At the ML-DFT (r2SCAN) level, rhombohedral Ba2Ac2CuS2O12 in #148 shows an electronic contribution to the dielectric constant of 3.83.

At the ML-hybrid DFT (HSE06) level, cubic YAuSn in #216 shows an electronic contribution to the dielectric constant of 18.0.

At the ML-DFT (r2SCAN) level, triclinic Zr3Al11Zn4SiN19 in #2 shows an optical dielectric constant calculated with r2SCAN of 5.35.

At the ML-r2SCAN and r2SCAN+rVV10 level, triclinic Sr(HSnO3)2 in #2 shows an electronic contribution to the dielectric constant of 3.24.

At the ML-DFT (r2SCAN) level, monoclinic BaBeB4O8 in #4 shows an electronic contribution to the dielectric constant of 2.96.

According to ML-hybrid DFT (HSE06), LiCdVO4 in Cmcm has an electronic contribution to the dielectric constant of 3.69.

According to ML-hybrid DFT (HSE06), orthorhombic La2BeO4 in #64 has an electronic contribution to the dielectric constant of 4.25.

According to ML-hybrid DFT (HSE06), monoclinic Sr6TeSe2S3 in #12 has an electronic contribution to the dielectric constant of 4.61.

According to ML-PBEsol+U, Sr4RhO6 in R-3c has an electronic contribution to the dielectric constant of 6.22.

According to ML-r2SCAN and HSE06, cubic Ra2FeTaO6 in #225 has an electronic contribution to the dielectric constant of 4.95.

At the ML-DFT (r2SCAN) level, orthorhombic MnFeHfN3 in #36 shows an optical dielectric constant calculated with r2SCAN of 11.9.

At the ML-DFT (PBEsol) level, triclinic LuScSi2O7 in #2 shows an electronic contribution to the dielectric constant of 3.66.